All results below come from a machine-learned surrogate that estimates what the named method would give; none is a calculation or measurement. Some random noise has been added.

The short answer is that the surrogate HSE06 binding energy (separated minus paired, all defects neutral) for a defect pair in anatase TiO2 with the Pd_i defect next to the Li_i defect is 0.8 eV.
Surrogate HSE06 predicts the binding energy (neutral pair relative to its separate neutral parts, positive if bound) for P on the Zr sublattice paired with one N atom in place of a host O atom at nearest-neighbour distance in ZrO2 to be 4.2 eV.
For the defect-pair binding energy of the nearest-neighbour pair of In occupying one W site and one Zn atom adsorbed on the sheet in monolayer WSe2 (remark: all defects neutral), surrogate HSE06 yields 1.7 eV.
Based on surrogate HSE06, the pairwise binding energy for monolayer MoS2 containing an extra Cr atom on the monolayer and a single Zr adatom as nearest neighbours (remark: all defects neutral) is estimated at 2.70 eV.
Question: For a complex of the V_W defect and Zr at a site normally held by W at nearest-neighbour separation in monolayer WS2, what is the pair binding energy (energy of the isolated neutral defects minus that of the neutral pair) in surrogate HSE06? Answer: about 0.6 eV.
Here the neutral-pair binding energy (positive when the pair is more stable than its separate neutral parts) for an extra Li atom between lattice sites next to a single vanadium atom replacing Ca in fluorite CaF2 is given by surrogate HSE06 as 1.36 eV.
This section concerns a single C interstitial adjacent to a single Cr atom replacing Zr in HfZrO4 (Pc), whose pair binding energy (energy of the isolated neutral defects minus that of the neutral pair) in surrogate HSE06 is 2.7 eV.
Here the binding energy (energy released when two neutral defects form a neutral pair) for a single S interstitial and the Y vacancy in adjacent positions in the Y2O3 lattice is given by surrogate HSE06 as 5.7 eV.
For an interstitial H atom next to the Ag_i defect in bulk 2H-WS2, surrogate HSE06 gives the association energy (energy released on pairing, with all species neutral) as 0.35 eV.
Within surrogate HSE06, the binding energy (cost of moving the two defects far apart, all species neutral) for monoclinic HfO2 with W substituting for Hf sitting right next to the Re_Hf substitutional defect comes to 0.1 eV.
Note that the surrogate HSE06 binding energy for the 1NN complex of the Na_i defect with interstitial Na in fluorite CeO2 (remark: all defects neutral) is about 1.19 eV.
Within the surrogate HSE06 approximation, the pairing energy (isolated neutral defects minus neutral pair, positive if bound) for a defect pair in hafnon, HfSiO4 with Co at an interstitial site next to one Ti atom in place of a host Si atom takes the value 1.80 eV.
According to surrogate HSE06, the pair binding energy (energy of the isolated neutral defects minus that of the neutral pair) for a defect pair in HfO2 (P21/c) with the Al interstitial next to Al occupying one Hf site equals 5.9 eV.
Note on the nearest-neighbour pair of P substituting for O and substitutional H on the O site in rock-salt MgO: neutral-state binding energy with surrogate HSE06 is about 1.39 eV.
For a defect pair in MoS2 (P63/mmc) with interstitial Cl next to the C_i defect, the neutral-state binding energy at the surrogate HSE06 level of theory is about 1.1 eV.
For In at a site normally held by Mo immediately neighbouring substitutional As on the S site in monolayer MoS2 (remark: all defects neutral), the defect-defect binding energy expected from surrogate HSE06 is 0.9 eV.
